Estimated by a model fitted to DFT

Calculations on P42/mnm IrO2(101) on I4/mmm WSi2(110) with ML-estimated r²SCAN+rVV10 yield a work of separation of 3.51 J/m².
With ML-estimated r²SCAN+rVV10, we obtain for a film of MnAs(10-11) on Pt2Si(101) a work of separation of 2.13 J/m².
Calculations on P-62m Pd2Si(10-10) on Pmc21 AlGaN2(010) [wurtzite (10-10)] with ML-estimated r²SCAN+rVV10 (remark: this method failed a lab check: work of separation) yield a work of separation of 2.33 J/m².
Calculations on a film of TbAs(100) on InAs(100) with ML-estimated r²SCAN+rVV10 (remark: this method failed a lab check: work of separation) yield a work of separation of 1.08 J/m².
Calculations on a film of YGe3(010) on NbAs(001) with ML-estimated r²SCAN+rVV10 yield a work of separation of 4.21 J/m².
With ML-estimated r²SCAN+rVV10, we obtain for a film of Pm(0001) on InSbS3(001) (remark: this method failed a lab check: work of separation) a work of separation of 2.67 J/m².
With ML-estimated r²SCAN+rVV10, we obtain for Co(0001) on OsO2(110) (rutile structure) (remark: this method has passed no lab check, and failed one on pairs that react) a work of separation of 2.56 J/m².
With ML-estimated r²SCAN+rVV10, we obtain for Pm-3m Ba3SnO(100) on R32 Ni3Se2(10-11) a work of separation of 1.6 J/m².
Calculations on P2/c ZnWO4(010) on Fm-3m NaH(100) with ML-estimated r²SCAN+rVV10 yield a work of separation of 0.82 J/m².
With ML-estimated r²SCAN+rVV10, we obtain for a film of PdSi(101) on Ni3Si(111) a work of separation of 3.23 J/m².
With ML-estimated r²SCAN+rVV10, we obtain for a film of SrGa4(101) on CuAu(101) a work of separation of 2.14 J/m².
With ML-estimated r²SCAN+rVV10, we obtain for the Cu3Au(111)–C49-structured TiSi2(010) interface (remark: this method has passed no lab check, and failed one on pairs that react) a work of separation of 2.89 J/m².
With ML-estimated r²SCAN+rVV10, we obtain for a film of SrHg(110) on NbTe4(100) a work of separation of 1.3 J/m².
Calculations on a film of Fe3Al(111) on hexagonal CdS(0001)B with ML-estimated r²SCAN+rVV10 (remark: this method failed a lab check: work of separation) yield a work of separation of 2.18 J/m².
Calculations on P213 CoSi(110) on Imma Zn2SnO4(100) [spinel (110)] with ML-estimated r²SCAN+rVV10 (remark: this method failed a lab check: work of separation) yield a work of separation of 1.97 J/m².
With ML-estimated r²SCAN+rVV10, we obtain for a film of LaRh2(111) on Al4CO4(110) (remark: this method failed a lab check: work of separation) a work of separation of 1.88 J/m².
Calculations on a film of AgAlS2(101) on CaO(100) with ML-estimated r²SCAN+rVV10 yield a work of separation of 0.87 J/m².
Calculations on Pnma Bi2S3(100) on C2/m MgV2O6(001) with ML-estimated r²SCAN+rVV10 yield a work of separation of 0.33 J/m².
With ML-estimated r²SCAN+rVV10, we obtain for a film of ZrNi3(0001) on Ni3B(010) a work of separation of 4.72 J/m².
Calculations on a film of YH2(110) on Sr2PdO3(001) with ML-estimated r²SCAN+rVV10 (remark: this method failed a lab check: work of separation) yield a work of separation of 1.8 J/m².
Calculations on a film of Ir4Si5(001) on WC(10-11) with ML-estimated r²SCAN+rVV10 yield a work of separation of 4.23 J/m².
With ML-estimated r²SCAN+rVV10, we obtain for a film of ZrGe2(010) on Cu6Sn5(001) a work of separation of 2.24 J/m².
With ML-estimated r²SCAN+rVV10, we obtain for a film of Pt(110) on Bi2O2Se(112) (remark: this method failed a lab check: work of separation) a work of separation of 1.86 J/m².
With ML-estimated r²SCAN+rVV10, we obtain for a film of ZrRu(110) on V3B2(100) a work of separation of 4.71 J/m².
With ML-estimated r²SCAN+rVV10, we obtain for a film of YPt3(100) on Ru2B3(10-11) a work of separation of 4.36 J/m².
Calculations on C2/m Pt3Si(11-1) on P212121 Rb2S5(001) with ML-estimated r²SCAN+rVV10 (remark: this method failed a lab check: work of separation) yield a work of separation of 1.21 J/m².
Calculations on a film of Lu(10-11) on Ti2GaN(0001) with ML-estimated r²SCAN+rVV10 yield a work of separation of 3.38 J/m².
With ML-estimated r²SCAN+rVV10, we obtain for a film of SmRh(100) on NbAs(101) a work of separation of 3.65 J/m².
With ML-estimated r²SCAN+rVV10, we obtain for the Al(001)–WO3(010) interface (remark: this method failed a lab check: a work of adhesion's change between two substrates) a work of separation of 1.6 J/m².
Calculations on the V(110)–PtSi(011) interface with ML-estimated r²SCAN+rVV10 (remark: this method has passed no lab check, and failed one on pairs that react) yield a work of separation of 3.99 J/m².
Calculations on a film of Nb3Sn(111) on CaO2H2(0001) with ML-estimated r²SCAN+rVV10 (remark: this method failed a lab check: work of separation) yield a work of separation of 0.91 J/m².
Calculations on P-3m1 SrZn2P2(0001) on P-3m1 La2O2S(0001) with ML-estimated r²SCAN+rVV10 yield a work of separation of 1.57 J/m².